Rough figures, taken from calculations and perturbed at random.

For an interstitial chlorine atom at the interface of AlN grown on (0001)-oriented GaN (2.85 × 10¹⁴ atoms per square centimeter), the approximate r2SCAN energy of an interstitial in AlN away from the interface, relative to the main interface site is 0.47 eV.
Within approximate r2SCAN, the migration barrier in all three dimensions for Br$_{i}$ migration in tetragonal SrTiO$_3$ (I4/mcm, tetragonal, q = -1) (remark: r2SCAN's barrier changed by +0.34 eV from the smaller supercell to the larger, so it may not be converged in the cell's size) comes to 1.8 eV.
The approximate HSE06 functional places the charge-state transition level (2+/+) under the CBM for C on Al's site next to Y on Al's site in α-Al2O3 (R-3c) at about 7.61 eV.
For the CaCl$_2$(010)/ZnSb(010) interface, the barrier height for holes going from CaCl$_2$ to ZnSb at the approximate r2SCAN+rVV10 with HSE06 band edges level of theory is -3.74 eV.
The approximate HSE06 prediction for the charge-state transition level (-/3-) referenced to the VBM of Ge on Zr's site next to N on O's site in monoclinic ZrO2 (P21/c) is about 4.35 eV.
In the case of the interface of AlP$_{0.625}$Sb$_{0.375}$ with In$_{0.625}$Ga$_{0.375}$P, pseudomorphic on GaAs(001), the barrier height for electrons going from AlP$_{0.625}$Sb$_{0.375}$ to In$_{0.625}$Ga$_{0.375}$P from approximate HSE06 with spin–orbit coupling is about 0.3 eV.
With exchange and correlation described by approximate r2SCAN, the charge-state transition level (-/2-) referenced to the VBM for F at the O position adjacent to a missing O atom in hexagonal La$_2$O$_3$ (P-3m1) is about 4.18 eV.
Entry for Zr on La's site next to a vacancy of La in hexagonal La2O3 (P-3m1): approximate r2SCAN binding energy E$_b$ (Zr$_{La}^{•}$ + V$_{La}$′′′ ⇌ (Zr$_{La}$–V$_{La}$)′′, positive means attraction) = 0.4 eV.
For the charge-state transition level (-/2-) referenced to the VBM for Si at the Hf position adjacent to Ta at the Hf position in ferroelectric orthorhombic HfO$_2$, the approximate HSE06 value is 5.47 eV.
Turning to S$_{i}$ migration in monoclinic HfZrO$_4$ (Pc, ordered ferroelectric, q = +2), the approximate r2SCAN upper bound to the energy barrier for 2D migration in the (0 1 0) plane amounts to 1.76 eV.
The approximate r2SCAN data give the E$_{seg}$ at the most stable site for Al in Pt at 750 K as about -0.6 eV.
